| Crystal | Theory | Remark | Interface separation energy [J/m^2] |
|---|---|---|---|
| I4/mcm CuAl2(101) on P63/m Ti3Se4(10-10) | ML-r2SCAN+rVV10 | this method failed a lab check | 1.42 |
| Ti2N (210) deposited on Sb2S3 (100) | ML-r2SCAN+rVV10 | this method failed a lab check | 3.14 |